Estimated by a model fitted to DFT

Compound, Functional, W_sep [J m-2]
Pm-3m Ti3AlC(110) on P63/mmc Ti2AlN(0001), ML-r²SCAN+rVV10, 4.32
Pa-3 CuS2(110) on R32 Ni3Se2(10-11), ML-r²SCAN+rVV10, 0.9